Output of a DFT surrogate for possibly hypothetical materials:

With ML-r2SCAN+rVV10 with HSE06 band edges, we obtain for CsF (100) [Fm-3m] covered by NaH (100) [Fm-3m] a valence band offset of the film with respect to the substrate of 3.25 eV.

Calculations on EuF2 (europium(II) fluoride) (Pbca) with ML-r²SCAN yield a G-modulus of 29.0 GPa.

Calculations on W2NiCu (I-4m2) with ML-r²SCAN yield a heat of formation of 0.13 eV per atom.

With ML-r²SCAN, we obtain for Y in the Cu matrix (T = 400 K) a ΔG_seg at grain boundaries of -1.47 eV.

Calculations on GeC4ONH7Cl (C2/m) with ML-r2SCAN and r2SCAN+rVV10 yield an electronic dielectric constant of 2.97.

Calculations on Sb (0001) on top of orthorhombic perovskite-structured YAlO3 (100) with ML-r2SCAN+rVV10 with HSE06 band edges yield an n-type Schottky barrier height of 3.80 eV.

Calculations on amorphous Ge19Sb6Se33Te42 with ML-r2SCAN+rVV10 (remark: a learned potential made the glass) yield a dens. of 5.01 g cm⁻³.

With ML-r2SCAN+rVV10, we obtain for SnSe (100) [Pnma] grown on TiS2 (0001) [P-3m1] (remark: this method failed a lab check) an ideal work of separation of 0.43 J m-2.